Surrogate-model predictions

{"formula": "4H-SiC", "sg": "P63mc", "case": "Au on Si's site next to vanadium (V, which isn't a vacancy) on Si's site", "xc": "ML-DFT-HSE06", "E_b for Au_Si⁻ + vanadium_Si⁺ ⇌ (Au_Si–vanadium_Si)⁰ (energy released on pairing) [eV]": 0.93}
{"formula": "zinc-blende GaAs", "sg": "F-43m", "case": "C on Ga's site next to interstitial Li", "xc": "estimated DFT-HSE06", "remark": "shallow levels aren't counted", "(2+/0) CTL above the VBM [eV]": 0.79}